# Surrogate-model predictions for real and hypothetical materials (not calculations)

We ran ML-r²SCAN and r²SCAN+rVV10 on Rb₂LiTbBr₆ in R3̄m and found that its static dielectric constant κ is 9.

When Zn4NF5 in Immm is calculated with ML-r2SCAN meta-GGA, the static dielectric constant κ is 12.